Estimates from a network trained on simulations for possibly hypothetical materials (not first-principles results):

1. Mg2FePS6 (P21/m, #11): ML-r2SCAN+U Young's modulus 34 GPa
2. Ba3PuO6 (R-3): ML-r2SCAN Young's modulus 70 GPa
3. AgIn2AsSe2 (I-4m2, #119): ML-r2SCAN+rVV10 Young's modulus 45 GPa
4. SbH4BAsO4F (Cc, #9): ML-r2SCAN+rVV10 Young's modulus 40 GPa